# ML estimates for known or invented materials

crystal & theory & remark & work per unit area to separate the interface without relaxation [J/m^2] \\
\hline
Mg3Pt on amorphous HfO2 & ML-r2SCAN & a learned potential made the glass & 2.01 \\
a-ZrO$_2$ with a Pt$_3$Y overlayer & ML-r2SCAN & a learned potential made the glass & 2.55 \\
crystalline TiVC2 on amorphous ZrO2 & ML-r2SCAN & a learned potential made the glass & 1.50 \\
crystalline CdW on amorphous HfO2 with 4.5 O/nm² between them & ML-r2SCAN & a learned potential made the glass & 2.59 \\
largely disordered VSi on amorphous HfO2 & ML-r2SCAN & a learned potential made the glass & 1.84 \\
a-HfSiO$_4$ with a Cd$_3$Rh overlayer & ML-r2SCAN & a learned potential made the glass & 0.43 \\
a-ZrO$_2$ with a crystalline Fe overlayer & ML-r2SCAN & a learned potential made the glass & 2.14 \\
a-Al$_2$O$_3$ with a Mg$_3$W overlayer & ML-r2SCAN & a learned potential made the glass & 1.68 \\
a-Al$_2$O$_3$ with an AlW overlayer, with 7 O/nm² at the interface & ML-r2SCAN & a learned potential made the glass & 2.36 \\
a-ZrO$_2$ with a largely disordered Y$_3$Rh overlayer & ML-r2SCAN & a learned potential made the glass & 4.68 \\
BaLa on amorphous SiO2 & ML-r2SCAN & a learned potential made the glass & 2.84 \\
a-Al$_2$O$_3$ with a largely disordered AlHf overlayer & ML-r2SCAN & a learned potential made the glass & 2.97 \\
a-SiO$_2$ with a MoZr overlayer & ML-r2SCAN & a learned potential made the glass & 2.63 \\
a-HfSiO$_4$ with a crystalline Re overlayer & ML-r2SCAN & a learned potential made the glass & 1.24 \\
a-Al$_2$O$_3$ with a crystalline Ag$_3$Ni overlayer & ML-r2SCAN & a learned potential made the glass & 0.74 \\
crystalline Ru3Cr on amorphous ZrO2 & ML-r2SCAN & a learned potential made the glass & 2.14 \\
a-SiO$_2$ with an Ag overlayer & ML-r2SCAN & a learned potential made the glass & 0.19 \\
a-ZrO$_2$ with a crystalline AlV overlayer & ML-r2SCAN & a learned potential made the glass & 2.78 \\
Sr3Fe on amorphous Al2O3 with 2 O/nm² between them & ML-r2SCAN & a learned potential made the glass & 2.49 \\
a-Al$_2$O$_3$ with a crystalline Ni$_3$Tc overlayer & ML-r2SCAN & a learned potential made the glass & 1.58 \\
a-HfO$_2$ with a crystalline Nb$_3$AlN$_4$ overlayer, with 4.5 O/nm² at the interface & ML-r2SCAN & a learned potential made the glass & 4.97 \\
a-ZrO$_2$ with a crystalline Zr$_3$ScC$_4$ overlayer, with 7 O/nm² at the interface & ML-r2SCAN & a learned potential made the glass & 2.85 \\
a-Al$_2$O$_3$ with a crystalline Hf$_3$Nb overlayer & ML-r2SCAN & a learned potential made the glass & 4.08 \\
a-Al$_2$O$_3$ with a crystalline NbW overlayer, with 2 O/nm² at the interface & ML-r2SCAN & a learned potential made the glass & 2.44 \\